Machine-learning estimates, not calculations

trigonal hafnium diselenide (0001) on rhombohedral Ge₄As₂Te₇ (0001) / surrogate r²SCAN+rVV10 / work of separation 0.27 J/m²